Surrogate-model predictions

Formula; Theory; Work of separation [J/m²]
Nb2C(100) on top of AlB2-type YSi2(10-11); ML-r2SCAN+rVV10; 2.81